Au(001)/CaSnO$_3$(001) (orthorhombic perovskite type) interface; ML-r²SCAN+rVV10 (remark: this method failed a lab check); interface separation energy: 1.02 J m-2
Fe(110)/Al-ended V$_2$AlC(0001) (211 MAX type) interface; ML-r²SCAN+rVV10 (remark: this method failed a lab check); interface separation energy: 4.13 J m-2
Pb(111) on MoB2(10−14) (rhombohedral MoB2 structure); ML-r²SCAN+rVV10 (remark: this method failed a lab check); interface separation energy: 1.63 J m-2
Cu$_3$Au(111)/Nb$_2$C(01$\bar{1}$1) (anti-CdI2 type) interface; ML-r²SCAN+rVV10 (remark: this method failed a lab check); interface separation energy: 3.13 J m-2
Fe(110)/CoSi(001) (FeSi type) interface; ML-r²SCAN+rVV10 (remark: this method failed a lab check); interface separation energy: 4.13 J m-2
CoAl(110) on WO3(001) (monoclinic tungsten trioxide structure); ML-r²SCAN+rVV10 (remark: this method failed a lab check); interface separation energy: 1.05 J m-2
V(110)/RhSi(110) (FeSi type) interface; ML-r²SCAN+rVV10 (remark: this method failed a lab check); interface separation energy: 4.34 J m-2
Re(0001)/YVO$_4$(100) (zircon type) interface; ML-r²SCAN+rVV10 (remark: this method failed a lab check); interface separation energy: 1.06 J m-2
CuPd(110)/Li$_3$PO$_4$(110) (lithiophosphate type) interface; ML-r²SCAN+rVV10 (remark: this method failed a lab check); interface separation energy: 0.62 J m-2
Os(0001) on RuO2(100) (rutile structure); ML-r²SCAN+rVV10 (remark: this method failed a lab check); interface separation energy: 2.75 J m-2
Pt(001)/Y$_2$Si$_2$O$_7$(110) (thortveitite type) interface; ML-r²SCAN+rVV10 (remark: this method failed a lab check); interface separation energy: 1.20 J m-2
V(110) on MgCO3(10−14) (calcite structure); ML-r²SCAN+rVV10 (remark: this method failed a lab check); interface separation energy: 1.07 J m-2
Ba(110)/HfGeO$_4$(001) (scheelite type) interface; ML-r²SCAN+rVV10 (remark: this method failed a lab check); interface separation energy: 1.57 J m-2
AgMg(110)/TiO$_2$(001) (anatase structure) interface; ML-r²SCAN+rVV10 (remark: this method failed a lab check); interface separation energy: 1.40 J m-2
TiAl(101) on Ta2C(01−12) (anti-CdI2 structure); ML-r²SCAN+rVV10 (remark: this method failed a lab check); interface separation energy: 3.61 J m-2
Rh(001) on TiSi2(001) (C54 structure); ML-r²SCAN+rVV10 (remark: this method failed a lab check); interface separation energy: 5.50 J m-2
Au(111) on ThO2(111) (fluorite structure); ML-r²SCAN+rVV10 (remark: this method failed a lab check); interface separation energy: 0.76 J m-2
K(110)/OsB$_2$(110) (ruthenium diboride type) interface; ML-r²SCAN+rVV10 (remark: this method failed a lab check); interface separation energy: 1.51 J m-2
CoAl(110) on MgTiO3(0001) (ilmenite structure); ML-r²SCAN+rVV10 (remark: this method failed a lab check); interface separation energy: 0.83 J m-2
Ni(111)/TiB(210) (FeB type) interface; ML-r²SCAN+rVV10 (remark: this method failed a lab check); interface separation energy: 4.61 J m-2
K(110)/TiSi(210) (FeB type) interface; ML-r²SCAN+rVV10 (remark: this method failed a lab check); interface separation energy: 0.88 J m-2
Zn(0001) on W5Si3(101) (W5Si3 structure); ML-r²SCAN+rVV10 (remark: this method failed a lab check); interface separation energy: 2.45 J m-2
RuAl(110)/BeAl$_2$O$_4$(100) (olivine type) interface; ML-r²SCAN+rVV10 (remark: this method failed a lab check); interface separation energy: 1.72 J m-2
Mo(110)/VN(001) (rock salt type) interface; ML-r²SCAN+rVV10 (remark: this method failed a lab check); interface separation energy: 3.07 J m-2